Estimates, from a fitted model

Each compound, then its ML-estimated highest Γ-point phonon frequency [cm⁻¹]
cubic SnTe₂Sc (No. 225) 200
NbI₂Cl₂ 350
BaCu2PtO5 650
Sn0.1Bi0.9 100
Sn₀.₉Sb₀.₁ 140
AgNdGe₂ 220
Mg0.22Cd0.78CO3 1500
GaP0.69Sb0.31 360